Estimated by a model fitted to DFT

Crystal & Theory & Remark & Work of separation [J/m²] \\
\hline
orthorhombic CaAg(001) on top of hexagonal YSi$_{2}$(10$\bar{1}$0) & ML-estimated r2SCAN+rVV10 & - & 1.82 \\
cubic FeS$_{2}$(100) on top of cubic BaZrO$_{3}$(100) & ML-estimated r2SCAN+rVV10 & - & 0.62 \\
Pd(001) on Ta-ended Ta2N(0001) (ε-Fe2N structure) & ML-estimated r2SCAN+rVV10 & this method has passed no lab check, and failed one on pairs that react & 5.96 \\
YB$_{2}$(10$\bar{1}$1)/In(101) interface & ML-estimated r2SCAN+rVV10 & this method has passed no lab check, and failed one on pairs that react & 1.87 \\
face-centered cubic Au(110) on top of cubic ScSe(100) & ML-estimated r2SCAN+rVV10 & - & 1.81 \\
Fm-3m Ag(110) on Fm-3m Co(110) & ML-estimated r2SCAN+rVV10 & - & 2.36 \\
tetragonal CoPt(001) on top of cubic SrHg(110) & ML-estimated r2SCAN+rVV10 & - & 2.76 \\
cubic Co$_{2}$MnSi(110) on top of body-centered cubic Li(110) & ML-estimated r2SCAN+rVV10 & - & 2.1 \\